Surrogate-model predictions

[surrogate HSE06] tetragonal SrTiO3 in I4/mcm, Be_Sr substitution paired with a Hf_Ti substitution: binding energy for E_F pinned at mid-gap = 0.06 eV
[ML-HSE06] wurtzite BeO in P63mc, Mg at a Be site paired with a Mo atom occupying a Be site: energy released by the reaction Mg_Be(0) + Mo_Be(-1) → Mg_Be–Mo_Be(-1) = 0.51 eV